Sr2Ni3PtSb4 (space group P-4m2) by ML-DFT-r2SCAN -> ε″ (interband, 1 eV) 26.8
Sc4CoTi3 (space group P4/mmm) by ML-DFT-r2SCAN -> ε″ (interband, 1 eV) 31.9
Nb2LaIr (space group Cmcm) by ML-DFT-r2SCAN -> ε″ (interband, 1 eV) 40.8
HfNiPdAl (space group P-3m1) by ML-DFT-r2SCAN -> ε″ (interband, 1 eV) 24.9
SrMg4Ga5 (space group P4/mmm) by ML-DFT-r2SCAN -> ε″ (interband, 1 eV) 37.3
Pd12Mg3Al (space group P4/mmm) by ML-DFT-r2SCAN -> ε″ (interband, 1 eV) 25.4
Ta3Al2Ni4 (space group C2) by ML-DFT-r2SCAN -> ε″ (interband, 1 eV) 39.3
Ta2Mn3Ni (space group R-3m) by ML-DFT-r2SCAN -> ε″ (interband, 1 eV) 46.7
Sc16Ga7FeN4 (space group P4/mmm) by ML-r2SCAN+rVV10 -> ε″ (interband, 1 eV) 20.4
Hf27VCu6Bi8 (space group Imm2) by ML-DFT-r2SCAN -> ε″ (interband, 1 eV) 33.3
IrPd7As2 (space group C2/c) by ML-DFT-r2SCAN -> ε″ (interband, 1 eV) 44.9
YMg4Cr3B26 (space group P-6m2) by ML-DFT-r2SCAN -> ε″ (interband, 1 eV) 14.2
V2Rh (space group Cmcm) by ML-DFT-r2SCAN -> ε″ (interband, 1 eV) 61
Ta2Mn3Ir3Pd2Rh2 (space group P3m1) by ML-DFT-r2SCAN -> ε″ (interband, 1 eV) 40.2
Mn3NiAl2O (space group Fd-3m) by ML-DFT-r2SCAN -> ε″ (interband, 1 eV) 34.3
Sr2Pt3CuSn4 (space group P-4m2) by ML-DFT-r2SCAN -> ε″ (interband, 1 eV) 30.3